Estimates, from a fitted model

ML-estimated volume per atom [Å³]:
MgSbO<sub>3</sub>F, 11.32
InH<sub>5</sub>C<sub>5</sub>I<sub>3</sub>N, 19.11
LaNdAl<sub>4</sub>SiO<sub>11</sub>, 11.30
ZnGe<sub>2</sub>Ir<sub>2</sub>, 15.39
MnC5H8O5, 9.73
TbGa<sub>4</sub>Ni, 17.09
Ca<sub>2</sub>Ho<sub>2</sub>NbFeS<sub>9</sub>, 21.0
Hf<sub>3</sub>Co<sub>3</sub>AgF<sub>20</sub>, 14.87
CsCl<sub>0.15</sub>Br<sub>0.85</sub>, 39.5
Rb<sub>3</sub>HAu<sub>3</sub>Br<sub>13</sub>, 32.6
Mo<sub>3</sub>N (I-42m, #121), 12.82
SmSbCu<sub>2</sub>, 19.15
Li14Cr2P8O, 14.68
NaNdGa<sub>2</sub>S<sub>5</sub>, 21.9
SiNbSb, 18.05
SrFe<sub>2</sub>Se<sub>4</sub>O<sub>12</sub>, 14.25